Machine-learning estimates, not calculations

## Pm-3n V3Si(111) on P-3m1 Nd2O3(0001)
estimated r²SCAN+rVV10 results
remark: this method failed a lab check: work of separation
ideal work of separation: 2.7 J/m^2

## film of tetragonal Hf₃Ge₂(110) on monoclinic HfS₃(001)
estimated r²SCAN+rVV10 results
remark: this method failed a lab check: work of separation
ideal work of separation: 2.52 J/m^2

## F-43m BN(110) on P-3m1 CaMg2N2(0001)
estimated r²SCAN+rVV10 results
ideal work of separation: 0.9 J/m^2

## SrHfO₃(001) with a Ca(001) overlayer
estimated r²SCAN+rVV10 results
remark: this method failed a lab check: a work of adhesion's change between two substrates
ideal work of separation: 1.16 J/m^2

## Fm-3m TaC(100) on I-42d AgGaTe2(103)
estimated r²SCAN+rVV10 results
remark: this method failed a lab check: work of separation
ideal work of separation: 0.75 J/m^2

## film of cubic HoMg(110) on tetragonal ZrO₂(101)
estimated r²SCAN+rVV10 results
remark: this method failed a lab check: work of separation
ideal work of separation: 1.74 J/m^2

## film of trigonal BaMg₂Sb₂(101̄1) on tetragonal ZnSb₂O₆(100)
estimated r²SCAN+rVV10 results
ideal work of separation: 1.09 J/m^2

## film of orthorhombic ZrTe₅(010) on orthorhombic Sr₂PdO₃(001)
estimated r²SCAN+rVV10 results
remark: this method failed a lab check: work of separation
ideal work of separation: 0.37 J/m^2

## film of cubic Cu₃Au(111) on cubic VIr₃(100)
estimated r²SCAN+rVV10 results
ideal work of separation: 4.19 J/m^2

## film of cubic SrMg(100) on tetragonal Sn(110)
estimated r²SCAN+rVV10 results
ideal work of separation: 1.86 J/m^2

## Pm-3m Ni3Si(100) on P-6m2 InSe(0001)
estimated r²SCAN+rVV10 results
remark: this method failed a lab check: work of separation
ideal work of separation: 1.52 J/m^2

## film of orthorhombic CuSe₂(010) on orthorhombic AlGaN₂(110) [wurtzite (10-10)]
estimated r²SCAN+rVV10 results
remark: this method failed a lab check: work of separation
ideal work of separation: 1.16 J/m^2

## film of cubic LuS(100) on cubic BaMoO₃(100)
estimated r²SCAN+rVV10 results
ideal work of separation: 2.09 J/m^2

## film of rhombohedral Pt₃Te₄(0001) on orthorhombic Ir₂Si(001)
estimated r²SCAN+rVV10 results
ideal work of separation: 1.5 J/m^2

## film of cubic YbHg(110) on tetragonal Hf₃Ge(100)
estimated r²SCAN+rVV10 results
ideal work of separation: 2.43 J/m^2

## film of trigonal SiO₂(101̄0) on triclinic CaGe₂O₅(101̄)
estimated r²SCAN+rVV10 results
ideal work of separation: 2.65 J/m^2